# Estimates from a network trained on simulations

[ML-r²SCAN] Al₃Mg₂Sr in Cmmm, no. 65: estimated band gap Eg = 0.00 eV